# Machine-learning estimates (not simulated directly)

| crystal | space group | system | functional | remark | result |
|---|---|---|---|---|---|
| In₃Pt/a-HfSiO₄ interface | - | - | ML-r2SCAN | a learned potential made the glass; this method failed a lab check | effective work function 4.23 eV |
| SeV₂S₆ | C2/m | - | ML-r2SCAN+rVV10 | - | bulk modulus 36.1 GPa |
| Y dissolved in Pt at 450 K | - | - | ML-r2SCAN | - | free energy of segregation to grain boundaries -0.76 eV |
| amorphous germanium-arsenic-selenium (6 at.% Ge, 8 at.% As and 86 at.% Se) | - | - | ML-r2SCAN+D3 | a learned potential made the glass | formation energy 0.02 eV/atom |
| Si₁₋ₓGeₓ (x = 0.15625)/AlₓGa₁₋ₓP (x = 0.25) heterojunction (substrate: Ge(001)) | - | - | ML-HSE06 + spin-orbit coupling | this method failed a lab check | hole barrier from the first layer into the second 0.37 eV |
| LiPuO2(PO4) | P-1 | - | ML-r2SCAN+U | - | electron effective mass 13.6 m_e |
| SrCoSn(VO₄)₃ | R-3 | - | ML-HSE06 | - | electronic permittivity 3.82 |
| P-6m2 MoP(10-11) on P-3m1 MgAl2C2(0001) | - | - | ML-r2SCAN+rVV10 with HSE06 band edges | this method failed a lab check | electron barrier 1.56 eV |
| La2Mn3Zn6Pd | I4mm | - | ML-r2SCAN | - | predicted band gap 0.00 eV |
| a-SiO₂/(Na,Sr)O_x/a-HfO₂ (Na:Sr = 50:50 in the interlayer) | - | - | ML-r2SCAN | a learned potential made the glass; this method failed a lab check; the HfO2 is largely crystalline | threshold shift -1.425 V |
| YbBi₂W₃ClO₁₃ | Cm | - | ML-r2SCAN | - | bulk modulus 75 GPa |
| amorphous iron-zirconium-niobium (66 at.% Fe, 22 at.% Zr and 12 at.% Nb) | - | - | ML-r2SCAN | a learned potential made the glass; the modulus is about 15% above a fully relaxed glass's | Young's modulus 111 GPa |
| orthorhombic dicalcium stannide | - | Pd atom occupying a Ca lattice site | ML-HSE06 | further charges may be stable | transition level above valence band (0/-1) 0.01 eV |
| Nd2Mg(SO4)2(TeO3)2 | Cmm2 | (001) surface, from the bulk band edges | ML-HSE06 | 4f levels left out | ionization potential 7.85 eV |
| PtAs₂(110) (Pa-3) on Cu₂O(110) (Pn-3m) | - | - | ML-r2SCAN+rVV10 with HSE06 band edges | - | valence offset (film less substrate) 0.44 eV |
| ZnF₂(110) covered by Na(110) | - | - | ML-r2SCAN+rVV10 with HSE06 band edges | - | electron barrier 0.37 eV |